Approximate values from a learned model for materials that may not exist (not simulated directly):

We ran ML-r²SCAN on an amorphous SiO₂/HfO₂ stack with an oxide layer whose cations are 75% gallium and 25% bismuth (remark: a learned potential made the glass; this method failed a lab check; the HfO2 is largely crystalline) and found that its threshold voltage shift is -0.16 V.
We ran ML-HSE on the cesium mercury arsenide Cs₄HgAs₂ (No. 2) and found that its predicted band-gap energy is 1.1 eV.
We ran ML-r²SCAN+rVV10 on C2/m Ni3Sn4(100) on P63/mmc GaSe(0001) (remark: this method failed a lab check) and found that its ideal work of separation (W_sep) is 0.7 J/m2.
We ran ML-HSE on the (10-14) surface of Na3SrPbN3 (R-3) (from the bulk band edges) and found that its VBM depth below vacuum is 3.6 eV.